Estimates for ideal, clean interfaces

When fcc lead (100)/tetragonal barium trisulfide (100) is calculated with estimated r2SCAN+rVV10 (remark: this method failed a lab check: work of separation), the W_sep is 0.5 J/m2. When orthorhombic lanthanum ferrite (100)/antiperovskite Na3OCl (110) is calculated with estimated r2SCAN+rVV10, the W_sep is 0.87 J/m2. When cubic magnesium aluminate (110)/trigonal Cs2PtC2 (10-10) is calculated with estimated r2SCAN+rVV10, the W_sep is 0.52 J/m2. When gallium (010) on ditungsten carbide (101) is calculated with estimated r2SCAN+rVV10 (remark: this method has passed no lab check, and failed one on pairs that react), the W_sep is 3.07 J/m2. When Pm-3m LaMg(100) on I41/a SrMoO4(101) is calculated with estimated r2SCAN+rVV10 (remark: this method failed a lab check: work of separation), the W_sep is 1.25 J/m2. We ran estimated r2SCAN+rVV10 on Pnma SrH2(001) on Pnma CuSbS2(001) and found that its W_sep is 1.28 J/m2. We ran estimated r2SCAN+rVV10 on platinum (001) on lanthanum aluminate (10−14) (remark: this method failed a lab check: a work of adhesion's change between two substrates) and found that its W_sep is 1.56 J/m2. When hexagonal magnesium diboride (10-10)/trigonal silica (10-11) is calculated with estimated r2SCAN+rVV10 (remark: this method failed a lab check: work of separation), the W_sep is 2.53 J/m2. When orthorhombic ruthenium diantimonide (010)/rhombohedral thallium antimony telluride (01-12) is calculated with estimated r2SCAN+rVV10, the W_sep is 0.74 J/m2. We ran estimated r2SCAN+rVV10 on B2 TiTc (111)/trigonal Ti6O (0001) and found that its W_sep is 5.12 J/m2. We ran estimated r2SCAN+rVV10 on P63/mmc Ti3Al(0001) on P-62m Pd2Si(0001) and found that its W_sep is 3.8 J/m2. When γ′-Cu3Al (100)/rhombohedral RbHoSe2 (10-11) is calculated with estimated r2SCAN+rVV10 (remark: this method failed a lab check: work of separation), the W_sep is 0.69 J/m2. We ran estimated r2SCAN+rVV10 on CsCl-type YbIn (110)/cubic YIr2 (111) and found that its W_sep is 2.9 J/m2. We ran estimated r2SCAN+rVV10 on Pa-3 PdSb2(111) on Fd-3m Pd13Te3(111) and found that its W_sep is 3.04 J/m2. When L12 NbIr3 (100)/cubic yttrium antimonide (100) is calculated with estimated r2SCAN+rVV10, the W_sep is 3.24 J/m2. We ran estimated r2SCAN+rVV10 on I4/m Nb5Se4(110) on I-42d SiO2(001) (remark: this method failed a lab check: work of separation) and found that its W_sep is 1.26 J/m2.